Estimates for ideal, clean interfaces

[ML-r²SCAN+rVV10] cubic NbN(100)/tetragonal Bi₂MgO₆(100) interface (remark: this method failed a lab check: work of separation): ideal work of separation = 4.5 J/m²
[ML-r²SCAN+rVV10] tetragonal TiAl(101)/cubic Al(100) interface: ideal work of separation = 3 J/m²
[ML-r²SCAN+rVV10] hexagonal Er(101̄0)/tetragonal WO₃(001) interface (remark: this method failed a lab check: work of separation): ideal work of separation = 4.2 J/m²
[ML-r²SCAN+rVV10] tetragonal Ta₂Ni(101)/monoclinic Cu₆Sn₅(100) interface: ideal work of separation = 3.5 J/m²
[ML-r²SCAN+rVV10] orthorhombic Ti₆Ge₅(010)/cubic LaNi₂(100) interface: ideal work of separation = 2.8 J/m²
[ML-r²SCAN+rVV10] I-42d AgGaSe2(101) on I-42d CdSiAs2(101): ideal work of separation = 0.8 J/m²
[ML-r²SCAN+rVV10] cubic InTe(111)/cubic LiZn(111) interface: ideal work of separation = 1.4 J/m²
[ML-r²SCAN+rVV10] trigonal MgBr₂(0001)/rhombohedral RbNdO₂(0001) interface: ideal work of separation = 0.2 J/m²
[ML-r²SCAN+rVV10] orthorhombic IrGe(001)/orthorhombic PdSi(101) interface: ideal work of separation = 2.6 J/m²
[ML-r²SCAN+rVV10] rhombohedral PdCoO₂(011̄2)/orthorhombic CrB₄(001) interface: ideal work of separation = 2.9 J/m²
[ML-r²SCAN+rVV10] Pnma TiSi(210) on Fm-3m Rb2O(100) (remark: this method failed a lab check: work of separation): ideal work of separation = 0.5 J/m²
[ML-r²SCAN+rVV10] rhombohedral NaHF₂(112̄0)/tetragonal GeO₂(100) interface: ideal work of separation = 0.9 J/m²
[ML-r²SCAN+rVV10] Fm-3m KCl(100) on I-42m Cu2ZnSiTe4(001): ideal work of separation = 0.3 J/m²
[ML-r²SCAN+rVV10] trigonal Ni₂In₃(101̄0)/cubic Ca(111) interface: ideal work of separation = 2.1 J/m²
[ML-r²SCAN+rVV10] orthorhombic Ga(100)/rhombohedral Bi₃Se₄(0001) interface: ideal work of separation = 0.4 J/m²
[ML-r²SCAN+rVV10] tetragonal InBi(001)/tetragonal CuAl₂(101) interface: ideal work of separation = 0.8 J/m²
[ML-r²SCAN+rVV10] tetragonal Sn(101)/tetragonal Mo₃B₂(110) interface: ideal work of separation = 3.2 J/m²
[ML-r²SCAN+rVV10] cubic Ac(110)/tetragonal ZnGeAs₂(101) interface (remark: this method failed a lab check: work of separation): ideal work of separation = 2.1 J/m²
[ML-r²SCAN+rVV10] cubic HoRh(110)/monoclinic PbTi₃O₇(100) interface (remark: this method failed a lab check: work of separation): ideal work of separation = 1.7 J/m²
[ML-r²SCAN+rVV10] hexagonal ScAl₃C₃(0001)/rhombohedral CaPdF₆(011̄2) interface: ideal work of separation = 4.1 J/m²